Surrogate-model predictions

Crystal	Functional	Remark	Result
cubic Si (110) covered by trigonal Ti$_2$O (0001)	estimated r²SCAN+rVV10	this method failed a lab check: work of separation	interface separation energy 3.98 J/m2
cubic ZnSe (110) covered by tetragonal ZrAl$_3$ (101)	estimated r²SCAN+rVV10	this method failed a lab check: work of separation	interface separation energy 1.31 J/m2
P63mc ZnO(10-10) on F-43m BP(100)	estimated r²SCAN+rVV10	-	interface separation energy 2.02 J/m2
orthorhombic Ga (001) covered by hexagonal Ti$_5$Si$_3$ (0001)	estimated r²SCAN+rVV10	-	interface separation energy 3.18 J/m2
cubic LaMg (100) covered by orthorhombic WP$_2$ (010)	estimated r²SCAN+rVV10	-	interface separation energy 3.19 J/m2
F-43m BeS(100) on I41/a ZrGeO4(001)	estimated r²SCAN+rVV10	-	interface separation energy 2.04 J/m2
tetragonal Ti$_5$Te$_4$ (110) covered by tetragonal Y$_2$BiO$_2$ (103)	estimated r²SCAN+rVV10	-	interface separation energy 0.77 J/m2
orthorhombic Ni$_2$Ge (100) covered by cubic RhSi (100)	estimated r²SCAN+rVV10	-	interface separation energy 2.77 J/m2
TiAl (101)/O-terminated PtCoO$_2$ (01−11) interface	estimated r²SCAN+rVV10	this method has passed no lab check, and failed one on pairs that react	work of interfacial separation per unit area 4.55 J/m2
Sr (001)/NiGe (210) interface	estimated r²SCAN+rVV10	this method has passed no lab check, and failed one on pairs that react	work of interfacial separation per unit area 2.05 J/m2
Fd-3m NdMg2(100) on P-6m2 WN(10-12)	estimated r²SCAN+rVV10	-	interface separation energy 3.26 J/m2
cubic ZrO$_2$ (110) covered by cubic Ni$_3$Ge (110)	estimated r²SCAN+rVV10	this method failed a lab check: work of separation	interface separation energy 2.87 J/m2